Machine-learning estimates, not calculations

1. β-Si3N4, one Be atom in place of a host Si atom next to the Ba_Si substitutional defect: ML-HSE06 (remark: shallow levels aren't counted) transition level for -1/-2 relative to the VBM 1.99 eV
2. SiGe, ordered as zinc blende (the real alloy is random), H interstitial paired with interstitial K: ML-HSE06 binding energy (Fermi level at mid-gap) 0.7 eV
3. o-HfO2 (space group Pca21), La on Hf's site next to Lu on Hf's site: ML-predicted HSE06 (remark: shallow levels aren't counted) CBM-referenced depth of ε(+2/+1) 5.66 eV
4. ZnO, diffusing Cr interstitials in charge state +2, wurtzite: ML-estimated r2SCAN migration barrier 0.8 eV
5. wurtzite GaN, In on Ga's site next to interstitial K: ML-estimated HSE06 binding energy (attraction positive) for In_Ga(0) + K_i(+1) → In_Ga–K_i(+1) 0.08 eV
6. 2H-WSe2 (space group P63/mmc), Al in place of one W atom paired with a S atom occupying a Se site: ML-HSE06 binding energy (attraction positive) for Al_W(0) + S_Se(0) → Al_W–S_Se(0) 0.22 eV
7. bixbyite In2O3, nearest-neighbor pair of S on the O site and a F atom occupying an O site: ML-estimated HSE06 (remark: shallow levels aren't counted) transition level above valence band (+3/+1) 1.23 eV
8. 4H-SiC, S substituting for C paired with Cr substituting for C at nearest-neighbour distance: ML-predicted HSE06 charge-conserving binding energy for Cr_C(0) + S_C(+1) → Cr_C–S_C(+1) 0.74 eV
9. TiO2, Ti-site Be with an adjacent Ti vacancy carrying total charge -6, anatase: ML-predicted r2SCAN migration barrier 1.87 eV
10. wurtzite AlN, B replacing an Al atom paired with substitutional Cd on the Al sublattice: ML-estimated HSE06 reaction energy gain for B_Al(0) + Cd_Al(-1) → B_Al–Cd_Al(-1) 0.26 eV
11. β-Ga2O3, Cu interstitial next to an interstitial Be atom: surrogate HSE06 (remark: shallow levels aren't counted) distance of the +3/+1 level below the conduction band 0.95 eV
12. low quartz (SiO2), Be_Si substitution paired with the Si vacancy: ML-predicted HSE06 binding energy in the neutral charge state 2.36 eV
13. Al2O3 (space group R-3c), W migration by the interstitial mechanism, corundum, charge +1: ML-HSE06 migration barrier 2.84 eV
14. rock-salt MgO, Sr at a Mg site next to a Mg vacancy: ML-predicted HSE06 binding energy (positive if they attract) (Fermi level at the conduction band's bottom) 0.45 eV
15. diamond (carbon), substitutional vanadium impurity complexed with interstitial carbon: ML-hybrid DFT (HSE06) (remark: shallow levels aren't counted) transition level above valence band (-1/-2) 4.99 eV
16. zinc-blende GaAs, one Ni atom in an interstitial position as a nearest neighbour of the O_i defect: ML-estimated HSE06 (remark: shallow levels aren't counted) energy of the +2/+1 transition above the valence band top 0.01 eV
17. α-quartz GeO2 (space group P3121), Al on Ge's site next to Mg on Ge's site: surrogate HSE06 pair binding energy at total charge -2 -0.17 eV
18. HfSiO4 (space group I41/amd), Cd-on-Hf substitution and substitutional P on the Si site side by side: surrogate HSE06 pair binding energy at total charge +1 0.27 eV
19. CaF2, Ba interstitial in the +2 charge state, fluorite-type: ML-estimated HSE06 migration barrier 2.33 eV
20. silicon, Au_Si-Ni_i complex: surrogate HSE06 energy lowering upon pairing, Au_Si(0) + Ni_i(0) → Au_Si–Ni_i(0) 0.64 eV
21. m-ZrO2, substitutional tungsten on the zirconium sublattice next to a hydrogen atom at an interstitial site: ML-HSE06 (remark: shallow levels aren't counted) E_C − ε(-1/-2) 0.26 eV
22. bixbyite Y2O3, pair made of vanadium at an interstitial site and C at the O position: estimated DFT-HSE06 association energy for (C_O–vanadium_i)′′ from C_O′′ + vanadium_i× (energy released on pairing) 0.9 eV
23. rhombohedral LiTaO3, Br atom at an interstitial site in charge state -1: surrogate HSE06 rate-limiting migration barrier 1.08 eV
24. tetragonal SrTiO3 (space group I4/mcm), Mn on Sr's site next to Si on Ti's site: ML-predicted HSE06 binding energy for Mn_Sr(0) + Si_Ti(0) → Mn_Sr–Si_Ti(0) -0.07 eV